Machine-learning estimates, not calculations

* cubic Cu₃Au (111) deposited on tetragonal CuAu (001): ML-r²SCAN+rVV10 work of separation per unit area 3.15 J/m^2
* C15 NdPt₂ (110) deposited on hexagonal aluminum nitride (11-20): ML-r²SCAN+rVV10 (remark: this method failed a lab check: work of separation) work of separation per unit area 2.09 J/m^2
* Cmc21 K2S3(100) on Cmc21 K2Se3(100): ML-r²SCAN+rVV10 work of separation per unit area 0.75 J/m^2
* orthorhombic Ti₆Ge₅ (010) deposited on cubic iridium (110): ML-r²SCAN+rVV10 work of separation per unit area 5.74 J/m^2
* hexagonal Ti₂InN (0001) deposited on hexagonal boron nitride (0001): ML-r²SCAN+rVV10 (remark: this method failed a lab check: work of separation) work of separation per unit area 0.96 J/m^2
* fcc rhodium (100) deposited on hexagonal Pd₂Ge (10-10): ML-r²SCAN+rVV10 work of separation per unit area 4.02 J/m^2
* L10 platinum manganese (101) deposited on tetragonal NbPd₃ (112): ML-r²SCAN+rVV10 work of separation per unit area 3.96 J/m^2
* hexagonal tungsten carbide (10-10) deposited on tetragonal zinc thiogallate (100): ML-r²SCAN+rVV10 (remark: this method failed a lab check: work of separation) work of separation per unit area 0.89 J/m^2
* P6/mmm BaAg5(11-21) on Fd-3m Ca2Ta2O7(100): ML-r²SCAN+rVV10 (remark: this method failed a lab check: work of separation) work of separation per unit area 1.42 J/m^2
* K(110) on Mo2B(101) (CuAl2 structure): ML-r²SCAN+rVV10 (remark: this method has passed no lab check, and failed one on pairs that react) interface separation energy 1.11 J/m^2
* orthorhombic rhodium(III) oxide (010) deposited on trigonal CaMg₂Sb₂ (10-11): ML-r²SCAN+rVV10 work of separation per unit area 1.76 J/m^2
* tetragonal gold(I) iodide (001) deposited on monoclinic zinc tungstate (010): ML-r²SCAN+rVV10 work of separation per unit area 0.26 J/m^2